Estimates from a network trained on simulations for known or invented materials (not calculations):

ML-r²SCAN run on SrRh2Ge4 (P4/mmm, no. 123) finished: R(633 nm) = 57 %